Estimated by a model fitted to DFT

We ran ML-HSE06 on a defect pair of vanadium at an interstitial site and a selenium substitutional in diamond-cubic Ge (remark: shallow levels aren't counted) and found that its (2+/+) defect level above the top of the valence band is 0.31 eV.

We ran estimated HSE06 on Mg at a Si site paired with a Cl interstitial in 4H-SiC [P63mc] and found that its binding energy (positive if they attract) (Mg_Si(-1) + Cl_i(+1) → Mg_Si–Cl_i(0)) is 1.61 eV.